ML estimates for possibly hypothetical materials (not first-principles results):

| crystal | symmetry | method | predicted E$_g$ [eV] |
|---|---|---|---|
| Ba4Pd | I4/mmm | ML-r2SCAN+rVV10 | 0.00 |